AlSc₄La₂Ba₃N₉ [P6₃/m]; ML-HSE06; optical dielectric constant 6.12